Predictions of a model fitted to DFT for materials that may not exist (not calculations)

compound; space group; theory; predicted band gap [eV]
K4BiPu3S8; R-3m; ML-r2SCAN+rVV10; 0.75
Cs6Ba4Sr2TeSe2O18; #63; ML-r²SCAN; 2.93